Neural-network predictions for known or invented materials:

ML-HSE06 on a learned potential's paths run on LaAgO₂ in R3̄m, rhombohedral, diffusion of interstitial silver, ion charge: 1, path: the easiest finished: activation barrier for hopping = 0.40 eV
ML-HSE06 on a learned potential's paths run on Ba₇SrMn₈S₈O₄F₈ in P2₁/c, monoclinic, diffusion of interstitial barium, ion charge: 2, path: the easiest finished: activation barrier for hopping = 0.94 eV